Output of a DFT surrogate for known or invented materials (not calculations):

ML-DFT-r2SCAN run on amorphous As55Sc39Ti6 oxide (remark: a learned potential made the glass) finished: formation energy = -2.6 eV/atom